Surrogate-model predictions

1. 4H-SiC (P63mc), Cl on C's site next to Ti on Si's site: surrogate HSE06 binding energy of the complex (positive = bound) for (Cl_C-Ti_Si)[+3] formed from Cl_C[+3] + Ti_Si[0] 0.95 eV
2. wurtzite AlN (P6₃mc), arsenic–cobalt defect pair (As_N–Coᵢ): estimated HSE06 binding energy of the complex (positive = bound) for EF at the CBM 0.68 eV
3. rutile TiO₂, arsenic–yttrium defect pair (As_O–Y_Ti): ML-estimated HSE06 binding energy of the complex (positive = bound) for EF at midgap 0.5 eV
4. zinc-blende InP (F-43m), As on In's site next to P on In's site: estimated HSE06 binding energy of the complex (positive = bound) for (As_In-P_In)[+1] formed from As_In[0] + P_In[+1] 0.58 eV